Surrogate-model predictions

compound, system, functional, pairing energy for Ta_Hf⁰ + vanadiumᵢ⁻ ⇌ (Ta_Hf–vanadiumᵢ)⁻ (energy released on pairing) [eV]
m-hafnium(IV) oxide, vanadium interstitial next to a Ta substitutional on Hf, ML-HSE, 0.74